Throughout this document, values are a machine-learned model's estimates of what the named functional would produce, not calculations or measurements. Some random noise has been added.

The ML-r2SCAN result for the best-site segregation energy of the Se_Si substitutional defect in the interfacial region of GdSi/SiGe(110) (remark: an idealized interface) is about -4.57 eV.
Estimated interface segregation energy (referenced to the dopant inside the semiconductor, negative if the best interface site attracts it) for interstitial Au sitting between the Ag (fcc) film and the Ge(110) surface (remark: an idealized interface) (ML-r2SCAN): -1.9 eV.
For the Al-on-Ge substitution at the junction of Pb and Ge(001) (remark: an idealized interface), the bulk-to-interface transfer energy (dopant energy at the best interface site minus that in the semiconductor) expected from ML-r2SCAN is about 0.05 eV.
As for the Al_i defect at the boundary between Si(111) and a film of Os (remark: an idealized interface), the segregation energy (final minus initial energy as the dopant leaves the semiconductor interior for the best interface site) with ML-r2SCAN comes out at about -2.9 eV.
